Crystal, Symmetry, System, Method, Result
PdCu6, Fm-3m, (111) surface, ML-RPBE, adsorption energy of H by RPBE -0.2 eV
CaNiGe, P-62m, (11-21) surface, ML-RPBE, adsorption energy of OH by RPBE -1.3 eV
Pd₂Co₇B₃, P6/mmm, (0001) surface, an ML model of the study of adsorption in HSE06 (starting from r2SCAN+rVV10's structures), adsorption energy of CO by HSE06 -1.6 eV
DyCu2Ga3, P6/mmm, (20-21) surface, ML-RPBE, adsorption energy of S by RPBE -1.8 eV
YSc₂HfP₄, P2/m, (12-1) surface, an ML model of the study of adsorption in HSE06+D4 (starting from r2SCAN's structures), adsorption energy of OH by HSE06+D4 -0.8 eV
NaRuO₂, C2/m, (20-1) surface, ML-RPBE, adsorption energy of CO by RPBE -1.5 eV
Pd₂Ta₂Sn₃, P6/mmm, (10-10) surface, an ML model of the study of adsorption in HSE06+D4 (starting from r2SCAN's structures), adsorption energy of H by HSE06+D4 -0.9 eV
Li₂ZnBi, Fm-3m, (111) surface, ML-RPBE, adsorption energy of H by RPBE 0.2 eV
ScOsAl₂, Cmcm, (130) surface, an ML model of the study of adsorption in HSE06 (starting from r2SCAN's structures), adsorption energy of COOH by HSE06 -2.3 eV
CaCo₂Si₂, I4/mmm, (103) surface, an ML model of the study of adsorption in HSE06+D4 (starting from r2SCAN+rVV10's structures), adsorption energy of H by HSE06+D4 -0.7 eV
YAgSnSb₃Pd, P3m1, (10-13) surface, ML-r²SCAN, adsorption energy of H by r2SCAN 0.0 eV
Ta11Ga4, P2/m, (112) surface, ML-RPBE, adsorption energy of H by RPBE -1.0 eV
Ta2Ni9Au, P4/mmm, (100) surface, an ML model of the study of adsorption in HSE06+D4 (starting from r2SCAN's structures), adsorption energy of CO by HSE06+D4 -2.4 eV
Ta5Nb2Mo5, C2/m, (010) surface, ML-RPBE, adsorption energy of N by RPBE -2.2 eV
MgCr₂Se₄, Fd-3m, (110) surface, an ML model of the study of adsorption in HSE06+D4 (starting from r2SCAN+rVV10's structures), adsorption energy of S by HSE06+D4 -0.4 eV
AgGaAl, I4mm, (100) surface, an ML model of the study of adsorption in HSE06 (starting from r2SCAN's structures), adsorption energy of H by HSE06 0.1 eV
TaCrB₃, P6₃mc, (0001) surface, an ML model of the study of adsorption in HSE06 (starting from r2SCAN+rVV10's structures), adsorption energy of S by HSE06 -2.6 eV
Zr2Be2Ga, Cmmm, (010) surface, "ML-BEEF-vdW, on RPBE's structures", adsorption energy of H by BEEF-vdW -0.7 eV
Co₅Si₃, P6₃/mcm, (0001) surface, ML-r²SCAN, adsorption energy of H by r2SCAN -0.6 eV
Ti₃GeAs, Cmcm, (010) surface, an ML model of the study of adsorption in HSE06+D4 (starting from r2SCAN's structures), adsorption energy of OH by HSE06+D4 -2.3 eV
LiNi₄Si₇, P4mm, (001) surface, an ML model of the study of adsorption in HSE06 (starting from r2SCAN's structures), adsorption energy of OH by HSE06 -0.9 eV
HfZrTi₂SbAs, I4/m, (310) surface, ML-r²SCAN, adsorption energy of F by r2SCAN -3.1 eV
CaRuSi, Pnma, (021) surface, ML-RPBE, adsorption energy of N by RPBE -0.6 eV
NiPtB₂, Pmc2₁, (010) surface, an ML model of the study of adsorption in HSE06+D4 (starting from r2SCAN's structures), adsorption energy of CO by HSE06+D4 -1.5 eV
Mo₃Ir, R-3m, (0001) surface, ML-RPBE, adsorption energy of NH by RPBE -0.5 eV
NbGa₂Al, I-4m2, (103) surface, ML-RPBE, adsorption energy of C by RPBE 2.1 eV
PtW₃, Cmcm, (021) surface, an ML model of the study of adsorption in HSE06+D4 (starting from r2SCAN's structures), adsorption energy of CO by HSE06+D4 -2.5 eV
Y₉Se₂, Pbam, (111) surface, ML-RPBE, adsorption energy of OH by RPBE -2.5 eV
MgPd₆As₄, P-6m2, (20-25) surface, ML-RPBE, adsorption energy of CO by RPBE -0.8 eV
LaNiB3, Cmcm, (001) surface, an ML model of the study of adsorption in HSE06+D4 (starting from r2SCAN+rVV10's structures), adsorption energy of O by HSE06+D4 -2.2 eV
PaCo, Cmcm, (111) surface, an ML model of the study of adsorption in HSE06 (starting from r2SCAN's structures), adsorption energy of O by HSE06 -2.2 eV
SrMnCoAs2, I-4m2, (116) surface, ML-r²SCAN, adsorption energy of F by r2SCAN -1.7 eV